# Machine-learning estimates

When La2Ag4Al5 (space group Fmmm) is calculated with ML-r2SCAN, the worst-axis ρ$_{0λ}$ is 32.4 ×10⁻¹⁶ Ω m².
We ran ML-r2SCAN on LaPd5CuSn (space group C222) and found that its worst-axis ρ$_{0λ}$ is 25.1 ×10⁻¹⁶ Ω m².
When BaZn9Cu3Pt4Au (space group C2) is calculated with ML-r2SCAN, the worst-axis ρ$_{0λ}$ is 23.9 ×10⁻¹⁶ Ω m².
When NbAsS$_2$ (space group C2/c) is calculated with ML-r2SCAN, the worst-axis ρ$_{0λ}$ is 100 ×10⁻¹⁶ Ω m².
We ran ML-r2SCAN on CaSrRh (space group I4mm) and found that its worst-axis ρ$_{0λ}$ is 21.1 ×10⁻¹⁶ Ω m².
When V$_2$Ni$_9$Rh (space group C2/m) is calculated with ML-r2SCAN, the worst-axis ρ$_{0λ}$ is 20.9 ×10⁻¹⁶ Ω m².
When NiCu$_4$P$_2$ (space group P6$_3$cm) is calculated with ML-r²SCAN+rVV10, the worst-axis ρ$_{0λ}$ is 34.2 ×10⁻¹⁶ Ω m².
When SrAu$_2$Zn$_9$ (space group I4$_1$/amd) is calculated with ML-r2SCAN, the worst-axis ρ$_{0λ}$ is 22.8 ×10⁻¹⁶ Ω m².
We ran ML-r2SCAN on CaNiSe (space group Imma) and found that its worst-axis ρ$_{0λ}$ is 142 ×10⁻¹⁶ Ω m².
We ran ML-r2SCAN on Ag$_2$Au$_3$In (space group Cmmm) and found that its worst-axis ρ$_{0λ}$ is 11.4 ×10⁻¹⁶ Ω m².
When Th$_2$B$_2$Ir$_3$ (space group Pnnm) is calculated with ML-r2SCAN, the worst-axis ρ$_{0λ}$ is 40.6 ×10⁻¹⁶ Ω m².
We ran ML-r2SCAN on La$_2$InPt$_3$P$_4$ (space group P$\bar{4}$m2) and found that its worst-axis ρ$_{0λ}$ is 59 ×10⁻¹⁶ Ω m².
When ErLuCu$_{10}$ (space group P$\bar{6}$2m) is calculated with ML-r2SCAN, the worst-axis ρ$_{0λ}$ is 16.8 ×10⁻¹⁶ Ω m².
We ran ML-r2SCAN on CsEu$_2$F$_8$ (space group C2/m) and found that its worst-axis ρ$_{0λ}$ is 240 ×10⁻¹⁶ Ω m².
We ran ML-r²SCAN+rVV10 on La$_4$YSiSe$_2$ (space group P2/m) and found that its worst-axis ρ$_{0λ}$ is 30.2 ×10⁻¹⁶ Ω m².
When Sm$_2$Ni$_{15}$Zn$_2$ (space group R$\bar{3}$m) is calculated with ML-r2SCAN, the worst-axis ρ$_{0λ}$ is 16.8 ×10⁻¹⁶ Ω m².
We ran ML-r2SCAN on GaRh2O6 (space group P42/mnm) and found that its worst-axis ρ$_{0λ}$ is 96 ×10⁻¹⁶ Ω m².
We ran ML-r2SCAN on Gd$_2$Cu$_5$Ge$_3$ (space group Ibam) and found that its worst-axis ρ$_{0λ}$ is 23.1 ×10⁻¹⁶ Ω m².
We ran ML-r2SCAN on Chevrel-phase CuMo$_6$Se$_8$ and found that its worst-axis ρ$_{0λ}$ is 46.9 ×10⁻¹⁶ Ω m².
We ran ML-r2SCAN on La$_3$MgAl (space group Cmcm) and found that its worst-axis ρ$_{0λ}$ is 48.0 ×10⁻¹⁶ Ω m².
When ZnBi$_4$Ti$_5$ (space group Pmmm) is calculated with ML-r2SCAN, the worst-axis ρ$_{0λ}$ is 92 ×10⁻¹⁶ Ω m².
When Pd$_4$ScAl$_3$ (space group R$\bar{3}$m) is calculated with ML-r2SCAN, the worst-axis ρ$_{0λ}$ is 10.9 ×10⁻¹⁶ Ω m².
When Ca$_2$Ir (space group C2/m) is calculated with ML-r²SCAN+rVV10, the worst-axis ρ$_{0λ}$ is 46.4 ×10⁻¹⁶ Ω m².
We ran ML-r2SCAN on ScHfIn$_2$ (space group Cmmm) and found that its worst-axis ρ$_{0λ}$ is 25.7 ×10⁻¹⁶ Ω m².
We ran ML-r2SCAN on Y$_3$Fe$_2$CoZn$_6$ (space group R$\bar{3}$m) and found that its worst-axis ρ$_{0λ}$ is 26.9 ×10⁻¹⁶ Ω m².
We ran ML-r2SCAN on Ba$_2$CoAgTi$_2$ (space group Ibam) and found that its worst-axis ρ$_{0λ}$ is 67 ×10⁻¹⁶ Ω m².
We ran ML-r2SCAN on Sc$_5$S$_7$ (space group I4) and found that its worst-axis ρ$_{0λ}$ is 98 ×10⁻¹⁶ Ω m².
We ran ML-r2SCAN on Ca$_4$Ga$_{13}$NiAu$_4$ (space group Pmma) and found that its worst-axis ρ$_{0λ}$ is 57 ×10⁻¹⁶ Ω m².
We ran ML-r²SCAN+rVV10 on LiY$_7$Sc$_7$Te$_{24}$ (space group Pm) and found that its worst-axis ρ$_{0λ}$ is 394 ×10⁻¹⁶ Ω m².
We ran ML-r2SCAN on HfV2N3 (space group Immm) and found that its worst-axis ρ$_{0λ}$ is 54 ×10⁻¹⁶ Ω m².
When Ti$_2$PdAl (space group P4/mmm) is calculated with ML-r2SCAN, the worst-axis ρ$_{0λ}$ is 15.4 ×10⁻¹⁶ Ω m².
When Zr8Ga2Sb (space group C2/m) is calculated with ML-r2SCAN, the worst-axis ρ$_{0λ}$ is 29.7 ×10⁻¹⁶ Ω m².